Q: What does ML-r²SCAN give for BaCaAmPa2O11 (R-3m, rhombohedral)?
A: The VB1–VB2 splitting is 0.122 eV.